Estimated by a model fitted to DFT

| Crystal | Method | Remark | Work of separation [J/m²] |
|---|---|---|---|
| P42/mnm SnO2(100) on Pnma YScO3(001) | ML-r²SCAN+rVV10 | - | 2.99 |
| film of orthorhombic FeAl3Si2(100) on hexagonal Ti2AlC(0001) | ML-r²SCAN+rVV10 | - | 3.67 |
| Pnma ZrGe(001) on Cmc21 MoP2(010) | ML-r²SCAN+rVV10 | - | 1.72 |
| film of cerium(111) on Ta-terminated ditantalum nitride (10−11) (ε-Fe2N type) | ML-r²SCAN+rVV10 | this method has passed no lab check, and failed one on pairs that react | 3.76 |
| film of tetragonal CoPt(001) on cubic zirconium dodecaboride (100) | ML-r²SCAN+rVV10 | - | 5.12 |
| film of trigonal CaCd2As2(0001) on hexagonal gallium nitride (11-20) | ML-r²SCAN+rVV10 | - | 1.06 |
| film of hexagonal manganese arsenide (10-11) on tetragonal TiAlN2(001) [rock salt (100)] | ML-r²SCAN+rVV10 | - | 1.8 |
| film of hexagonal Ti2GaN(0001) on cubic PtSn2(110) | ML-r²SCAN+rVV10 | - | 3.29 |
| film of cubic magnesium oxide (100) on cubic potassium magnesium fluoride (100) | ML-r²SCAN+rVV10 | - | 0.58 |
| film of cubic TmMg(100) on orthorhombic strontium hydride (001) | ML-r²SCAN+rVV10 | this method failed a lab check: work of separation | 1.3 |
| film of hexagonal tantalum disilicide (0001) on trigonal platinum diselenide (0001) | ML-r²SCAN+rVV10 | - | 1.1 |
| film of trigonal barium magnesium niobate (10-12) on tetragonal Ba2ZrO4(001) | ML-r²SCAN+rVV10 | - | 0.66 |
| film of hexagonal zirconium diboride (11-20) on orthorhombic Pd7Se4(010) | ML-r²SCAN+rVV10 | - | 3.94 |
| Im-3m Ra(110) on Fm-3m Al(100) | ML-r²SCAN+rVV10 | - | 1.25 |
| Sn(100) on GeO2(101) (rutile structure) | ML-r²SCAN+rVV10 | this method failed a lab check: a work of adhesion's change between two substrates | 0.95 |
| film of hexagonal zinc oxide (10-10) on 4H silicon carbide (11-20) | ML-r²SCAN+rVV10 | - | 2.56 |
| film of cubic trinickel silicide (100) on cubic lanthanum nitride (100) | ML-r²SCAN+rVV10 | this method failed a lab check: work of separation | 2.35 |
| film of rhombohedral LaCuO3(11-20) on cubic scandium dodecaboride (110) | ML-r²SCAN+rVV10 | - | 4.6 |
| film of cubic lithium(110) on orthorhombic BiTi8O7(010) | ML-r²SCAN+rVV10 | - | 1.57 |
| Hf(0001) on TiN(110) (rock salt structure) | ML-r²SCAN+rVV10 | this method has passed no lab check, and failed one on pairs that react | 4.07 |
| film of tetragonal Nb4O5(100) on rhombohedral PtTe(0001) | ML-r²SCAN+rVV10 | - | 1.77 |
| film of orthorhombic Ta5B6(010) on hexagonal hafnium(10-11) | ML-r²SCAN+rVV10 | - | 5.37 |
| film of cubic niobium(110) on cubic ScAuSn(100) | ML-r²SCAN+rVV10 | this method failed a lab check: work of separation | 2.58 |
| P4/mmm TiAl(001) on Cm InGa3N4(010) [wurtzite (11-20)] | ML-r²SCAN+rVV10 | this method failed a lab check: work of separation | 3.9 |
| film of cubic LiTl(111) on hexagonal aluminum diboride (10-11) | ML-r²SCAN+rVV10 | - | 1.48 |
| Pa-3 PdSb2(110) on Fm-3m Li2Te(110) | ML-r²SCAN+rVV10 | this method failed a lab check: work of separation | 0.77 |
| film of cubic cobalt(111) on cubic PrMg2(110) | ML-r²SCAN+rVV10 | - | 3.08 |
| film of orthorhombic antimony selenide (100) on orthorhombic AlInN2(100) [wurtzite (11-20)] | ML-r²SCAN+rVV10 | - | 0.65 |
| P63/mcm Hf5Ge3(10-10) on P42/mnm IrO2(100) | ML-r²SCAN+rVV10 | - | 5.96 |
| film of tetragonal indium sulfide (001) on hexagonal gallium nitride (11-20) | ML-r²SCAN+rVV10 | - | 1.46 |
| film of orthorhombic zirconium monogermanide (110) on cubic iron(II,III) oxide (100) | ML-r²SCAN+rVV10 | - | 1.92 |
| film of tetragonal tin dioxide (110) on cubic cadmium fluoride (111) | ML-r²SCAN+rVV10 | - | 1.36 |